# Properties predicted by machine learning for known or invented materials (not calculations)

the BiScO$_{3}$–Pb$_{0.5}$Ba$_{0.5}$ZrO$_{3}$ heterointerface, pseudomorphic on Ba$_{0.5}$Pb$_{0.5}$ZrO$_{3}$(001) was studied in an ML model of a dielectric-dependent hybrid + spin-orbit coupling (remark: this method failed a lab check), where its electron barrier from the first layer into the second equals 0.94 eV.

ScZn$_{2}$Ge (space group Cmcm) was studied in ML-r²SCAN, where its energy of formation equals -0.43 eV per atom.

Within ML-r²SCAN, the (121) surface of SrTe3O8 (space group P42/m) (from the bulk band edges) is found to have an ionization potential of 6.64 eV.

A neutral Pr monovacancy in Pr$_{3}$Rh$_{4}$Si$_{4}$ (space group Immm) (Pr-rich) was studied in ML-r²SCAN, where its defect formation energy equals 4.20 eV.

V$_{4}$Si$_{5}$As$_{3}$ (space group C2) was studied in ML-r²SCAN, where its shear modulus equals 129 GPa.

Within ML-r2SCAN+rVV10, bilayer NbFeTe2 (remark: this method failed a lab check) is found to have a work of separation of 0.356 J/m².

the crystalline W$_{3}$TaC$_{4}$/a-ZrO$_{2}$ interface, with 7 interfacial O atoms per nm² was studied in ML-r²SCAN (remark: a learned potential made the glass), where its unrelaxed work of separation equals 2.73 J/m².

Si on the S site in La$_{3}$AgSiS$_{7}$ (space group P6$_{3}$) was studied in ML-HSE (remark: further charges may be stable), where its transition level above valence band (0/-1) equals 1.96 eV.

YAgZnTe$_{3}$ (space group R3m) (at 300 K) was studied in ML-r²SCAN, where its isotopically pure lattice thermal conductivity equals 1.33 W/(m K).

P-3m1 Ge2As2Te5(0001) on P213 RuSi(100) was studied in ML-r2SCAN+rVV10 with HSE06 band edges, where its valence offset (film less substrate) equals 0.02 eV.

Ti$_{2}$PS$_{2}$ (space group R$\bar{3}$m) was studied in ML-HSE06 with spin-orbit coupling, where its estimated band gap equals 0.00 eV.

The (100) surface plane of TiMo$_{2}$Mn$_{2}$Ru$_{4}$Zn$_{2}$Sb (space group I4/mmm) was studied in ML-r²SCAN, where its surface energy equals 2.01 J/m².

Rb2MgBeSe10 (space group C2) was studied in ML-r2SCAN+rVV10, where its energy of formation equals -0.65 eV per atom.

Within ML-HSE06+D3, CuSi$_{2}$BP$_{4}$ (space group I$\bar{4}$2m) (remark: without LO-TO splitting) is found to have a top optical phonon of 666 cm⁻¹.

Within ML-HSE, Li$_{2}$Ti$_{2}$VN$_{5}$ (space group P$\bar{1}$) is found to have an estimated band gap of 1.59 eV.

ML MoS$_{2}$ in contact with Cd(0001) was studied in ML-r2SCAN+rVV10, where its unrelaxed work of separation equals 0.49 J/m².